# ML estimates for materials that may not exist (not simulated directly)

amorphous Ge31Sb25Te44 was studied in ML-r2SCAN+rVV10 (remark: a learned potential made the glass), where its mass per unit volume equals 5.70 g/cc.

Within ML-r2SCAN+rVV10, a-Sb20Ge9S62Se9 (remark: a learned potential made the glass) is found to have a mass per unit volume of 3.48 g/cc.

amorphous Sn55Ag26W19 oxide was studied in ML-r2SCAN+rVV10 (remark: a learned potential made the glass), where its mass per unit volume equals 6.93 g/cc.

a-Sb26S66Te8 was studied in ML-r2SCAN+rVV10 (remark: a learned potential made the glass), where its mass per unit volume equals 3.78 g/cc.

Within ML-r2SCAN, a-Si53B21Ga20Cr6 (remark: a learned potential made the glass) is found to have a mass per unit volume of 4.28 g/cc.

amorphous Ta49Ni37Mo14 was studied in ML-r2SCAN (remark: a learned potential made the glass), where its mass per unit volume equals 13.77 g/cc.

Within ML-r2SCAN+rVV10, amorphous La76W18Zr6 oxide (remark: a learned potential made the glass) is found to have a mass per unit volume of 6.40 g/cc.

Within ML-r2SCAN, amorphous Fe61Co20B13Zr6 alloy (remark: a learned potential made the glass) is found to have a mass per unit volume of 7.61 g/cc.

amorphous Co83P13Br4 was studied in ML-r2SCAN (remark: a learned potential made the glass), where its mass per unit volume equals 8.20 g/cc.

Within ML-r2SCAN+rVV10, amorphous Ga29Hf4Se41Te26 (remark: a learned potential made the glass) is found to have a mass per unit volume of 5.17 g/cc.

amorphous 33.8B2O3-59.2SiO2-7La2O3 (mol%) was studied in ML-r2SCAN+rVV10 (remark: a learned potential made the glass), where its mass per unit volume equals 2.59 g/cc.

Within ML-r2SCAN+rVV10, a-Si36As18Se33Te13 (remark: a learned potential made the glass) is found to have a mass per unit volume of 3.72 g/cc.

Within ML-r2SCAN+rVV10, a-Zr0.52Hf0.22Si0.14Al0.12O1.509N0.287 (remark: a learned potential made the glass) is found to have a mass per unit volume of 5.87 g/cc.

a-Si0.66B0.21Sr0.13O0.846N0.613 was studied in ML-r2SCAN+rVV10 (remark: a learned potential made the glass), where its mass per unit volume equals 2.80 g/cc.

amorphous Sn53Zn23S13Ga11 oxide was studied in ML-r2SCAN+rVV10 (remark: a learned potential made the glass), where its mass per unit volume equals 5.76 g/cc.

Within ML-r2SCAN+rVV10, a-As20Ge10Sb3Se67 (remark: a learned potential made the glass) is found to have a mass per unit volume of 4.35 g/cc.

Within ML-r2SCAN, amorphous Fe73P15Si12 alloy (remark: a learned potential made the glass) is found to have a mass per unit volume of 6.89 g/cc.

Within ML-r2SCAN+rVV10, amorphous 50.3SnO2-38HfO2-11.7In2O3 (mol%) (remark: a learned potential made the glass) is found to have a mass per unit volume of 7.61 g/cc.

amorphous 62.6P2O5-37.4SiO2 (mol%) was studied in ML-r2SCAN+rVV10 (remark: a learned potential made the glass), where its mass per unit volume equals 2.49 g/cc.

amorphous 65.1HfO2-16.3Al2O3-10.5SiO2-8.1TiO2 (mol%) was studied in ML-r2SCAN+rVV10 (remark: a learned potential made the glass), where its mass per unit volume equals 7.00 g/cc.

Within ML-r2SCAN+rVV10, a-As35Sb23S42 (remark: a learned potential made the glass) is found to have a mass per unit volume of 4.12 g/cc.

Within ML-r2SCAN+rVV10, amorphous Sn53Zn27W20 oxide (remark: a learned potential made the glass) is found to have a mass per unit volume of 6.48 g/cc.

amorphous 64SnO2-19CaO-17WO3 (mol%) was studied in ML-r2SCAN+rVV10 (remark: a learned potential made the glass), where its mass per unit volume equals 6.04 g/cc.

a-Al0.4Hf0.32Y0.19Si0.09O0.906N0.532 was studied in ML-r2SCAN+rVV10 (remark: a learned potential made the glass), where its mass per unit volume equals 5.98 g/cc.